About these data: all values are estimated by a machine-learned model of the named method and are neither calculated nor measured. Some random noise has been added.

With exchange and correlation described by ML-r2SCAN, the segregation energy (negative when the best interface site is more stable than a site inside the semiconductor) for an extra Ag atom between lattice sites at the junction of Ca and SiGe(110) (remark: an idealized interface) is -2.2 eV.
Question: For the Pt_i defect at the HfGe2/Si(001) interface (remark: an idealized interface), what is the dopant segregation energy (positive if the dopant prefers the semiconductor interior to every interface site) in ML-r2SCAN? Answer: -1.9 eV.
For Al occupying one Si site at the interface that Si(110) forms with Zr3Cu4Si2 (remark: an idealized interface), ML-r2SCAN gives the segregation energy (negative when the best interface site is more stable than a site inside the semiconductor) as -1.2 eV.
For the Zr5Ge3 (Mn5Si3 type)/Ge(110) heterointerface hosting the C-on-Ge substitution (remark: an idealized interface), the ML-r2SCAN interfacial segregation energy (energy at the preferred interface site, taking the semiconductor interior as zero) is about -2.09 eV.
For a substitutional B atom at the Fe (bcc)/Ge(110) interface (remark: an idealized interface), ML-r2SCAN gives the interfacial segregation energy (energy at the preferred interface site, taking the semiconductor interior as zero) as -1.5 eV.
As for O at an interstitial site at the interface that Si(110) forms with Yb (remark: an idealized interface), the segregation energy (final minus initial energy as the dopant leaves the semiconductor interior for the best interface site) with ML-r2SCAN comes out at -2.22 eV.
For the best-site segregation energy (interface minus semiconductor interior) of YGa6 (relaxed from COD 1523759) on Si(111) with Se on a host lattice site at the interface (remark: an idealized interface), ML-r2SCAN yields about -1.8 eV.
According to ML-r2SCAN, the segregation energy per atom (most stable interface position minus a position inside the semiconductor) for one Hf atom in an interstitial position at the plane of contact between PtGe and Si(111) (remark: an idealized interface) equals -2.5 eV.
For Ti2Ga3 (relaxed from COD 1522704) on Si(001) with B at an interstitial site at the interface (remark: an idealized interface), we find the ML-r2SCAN segregation energy per dopant atom to be -4.02 eV.
For a system consisting of Ni at an interstitial site at the interface that Si(001) forms with amorphous Ta0.6Si0.4O2.3 (remark: an idealized interface; a learned potential made the glass), the ML-r2SCAN segregation energy (best interface site versus semiconductor bulk, negative values favour pile-up) is 0.09 eV.
Within the ML-r2SCAN approximation, the dopant segregation energy (best interface site relative to the semiconductor interior, negative if the interface is preferred) for the Er/Si(001) interface with the S_Si substitutional defect (remark: an idealized interface) takes the value -3.6 eV.
The best-site segregation energy (interface minus semiconductor interior) obtained with ML-r2SCAN for the Hf3Si2/Si(111) interface with a substitutional N atom (remark: an idealized interface) is -2.92 eV.
